Surrogate-model predictions

Task: estimate the ML-estimated HSE result for a C-on-O substitution next to an interstitial vanadium atom in m-HfO2.
Answer: binding energy (C_O^{2-} + vanadium_i^{+} -> (C_O-vanadium_i)^{-}, positive means attraction) 1.74 eV

Q: What does ML-estimated HSE06 give for the N_Si-Sn_Si complex in 3C-SiC?
A: The pair binding energy at total charge 0 is 0.24 eV.